{"compound": "hexagonal IrLaAs", "space_group": "P-62m", "system": "neutral Vac_Ir defect, Ir-rich", "method": "ML-r²SCAN", "E_form [eV]": 0.1}
{"compound": "glassy B0.54Mg0.46O0.61N0.44", "method": "ML-r2SCAN+rVV10", "remark": "a learned potential made the glass", "density [g/cm³]": 2.5}
{"compound": "Ga0.8125Al0.1875As/AlP0.75As0.25 interface, pseudomorphic on InP(001)", "method": "ML-HSE06 + spin-orbit coupling", "remark": "this method failed a lab check", "barrier height for electrons going from Al0.1875Ga0.8125As to AlAs0.25P0.75 [eV]": -0.1}
{"compound": "tetragonal ordered MgSe0.2S0.8", "space_group": "I4/mmm", "method": "ML-r2SCAN+rVV10", "shear elastic modulus [GPa]": 56}
{"compound": "cubic Zn3Ce", "space_group": "Pm-3m", "system": "(111) slab", "method": "ML-RPBE", "RPBE adsorption energy of OH [eV]": -1.3}
{"compound": "glassy SiO2-TiO2 (molar ratio 67:33)", "method": "ML-r2SCAN+rVV10", "remark": "a learned potential made the glass", "formation energy per atom (E_form) [eV atom⁻¹]": -3.0}
{"compound": "melt-quenched amorphous Cu58Ge29Hf13", "method": "ML-r²SCAN", "remark": "a learned potential made the glass", "formation energy per atom (E_form) [eV atom⁻¹]": -0.1}
{"compound": "hexagonal SrCuAs(0001)/cubic indium arsenide (110) stack, coincidence cell 2", "method": "ML-r2SCAN+rVV10", "remark": "this method failed a lab check", "separation work [J/m²]": 1.0}